Se2 Te1 Zn3 (Cc), temperature: 300 | ML-r2SCAN+rVV10 | direction-averaged phonon thermal conductivity of the isotopically pure crystal at 300 K from the Boltzmann transport equation with r2SCAN: 12.5 W m⁻¹ K⁻¹
GaFe2N3 (Cmc21) | ML-DFT-r2SCAN | direction-averaged phonon thermal conductivity of the isotopically pure crystal at 300 K from the Boltzmann transport equation with r2SCAN: 69 W m⁻¹ K⁻¹
ordered NaIn0.5Al0.5Ga2 (P2_1), temperature: 300 | ML-DFT-r2SCAN | direction-averaged phonon thermal conductivity of the isotopically pure crystal at 300 K from the Boltzmann transport equation with r2SCAN: 1.28 W m⁻¹ K⁻¹
F1 O3 Ta1 Zn1 (P-1), at 300 K | ML-DFT-r2SCAN | monoisotopic lattice thermal conductivity: 3.15 W m⁻¹ K⁻¹
Gd6As4Ru2O21 (Cc), at 300 K | ML-DFT-r2SCAN | monoisotopic lattice thermal conductivity: 2.27 W m⁻¹ K⁻¹
La7BiO12 (P3m1), at 300 K | ML-DFT-r2SCAN | monoisotopic lattice thermal conductivity: 2.16 W m⁻¹ K⁻¹
Au1 Te2 Y1 (P-42_1m) | ML-r2SCAN+rVV10 | direction-averaged phonon thermal conductivity of the isotopically pure crystal at 300 K from the Boltzmann transport equation with r2SCAN: 0.69 W m⁻¹ K⁻¹
Ba1 O8 Ta1 V2 (P1), at 300 K | ML-r2SCAN+U | monoisotopic lattice thermal conductivity: 1.55 W m⁻¹ K⁻¹
ordered Cd0.8Zn0.2Te (R3m) | ML-r2SCAN+rVV10 | direction-averaged phonon thermal conductivity of the isotopically pure crystal at 300 K from the Boltzmann transport equation with r2SCAN: 3.6 W m⁻¹ K⁻¹
Ba3 O7 Ti2 (P4/mmm), at 300 K | ML-DFT-r2SCAN | monoisotopic lattice thermal conductivity: 4.5 W m⁻¹ K⁻¹
Rb2VAs2 (Ibam), temperature: 300 | ML-DFT-r2SCAN | direction-averaged phonon thermal conductivity of the isotopically pure crystal at 300 K from the Boltzmann transport equation with r2SCAN: 1.32 W m⁻¹ K⁻¹
ordered Al1.75Ga0.25SeS2 (Fmmm), temperature: 300 | ML-DFT-r2SCAN | direction-averaged phonon thermal conductivity of the isotopically pure crystal at 300 K from the Boltzmann transport equation with r2SCAN: 3.8 W m⁻¹ K⁻¹
Ga12 O24 Sc1 Ti3 (P-31m), at 300 K | ML-r2SCAN+U | monoisotopic lattice thermal conductivity: 8.0 W m⁻¹ K⁻¹
calcium molybdate (P2_1/c), at 300 K | ML-DFT-r2SCAN | monoisotopic lattice thermal conductivity: 1.16 W m⁻¹ K⁻¹
Au1 Rb1 S1 (Cmcm), at 300 K | ML-r2SCAN+rVV10 | monoisotopic lattice thermal conductivity: 1.25 W m⁻¹ K⁻¹
BaSrY2S5 (P4/mmm), at 300 K | ML-DFT-r2SCAN | monoisotopic lattice thermal conductivity: 2.08 W m⁻¹ K⁻¹
As1 Cd2 P4 Si3 (P1) | ML-r2SCAN+rVV10 | direction-averaged phonon thermal conductivity of the isotopically pure crystal at 300 K from the Boltzmann transport equation with r2SCAN: 8.3 W m⁻¹ K⁻¹
Fe1 O6 Sc1 Sr3 (R-3c), at 300 K | ML-r2SCAN+U | monoisotopic lattice thermal conductivity: 5.5 W m⁻¹ K⁻¹
Ag3 K1 Se4 Ti1 (P-43m), at 300 K | ML-r2SCAN+rVV10 | monoisotopic lattice thermal conductivity: 0.47 W m⁻¹ K⁻¹
As1 Cl1 O2 Pb1 (P2_12_12_1) | ML-DFT-r2SCAN | direction-averaged phonon thermal conductivity of the isotopically pure crystal at 300 K from the Boltzmann transport equation with r2SCAN: 0.70 W m⁻¹ K⁻¹
Mg2 Mn1 S4 Si1 (Pmn2_1) | ML-DFT-r2SCAN | direction-averaged phonon thermal conductivity of the isotopically pure crystal at 300 K from the Boltzmann transport equation with r2SCAN: 7.4 W m⁻¹ K⁻¹
Bi1 Cs2 Lu2 Po1 S5 Tl1 (P-1), at 300 K | ML-r2SCAN+rVV10 | monoisotopic lattice thermal conductivity: 0.83 W m⁻¹ K⁻¹
MgZn3S4 (P-43m), at 300 K | ML-r2SCAN+rVV10 | monoisotopic lattice thermal conductivity: 19.9 W m⁻¹ K⁻¹
Mg1 Nb2 S6 (P2_1/c), at 300 K | ML-DFT-r2SCAN | monoisotopic lattice thermal conductivity: 4.1 W m⁻¹ K⁻¹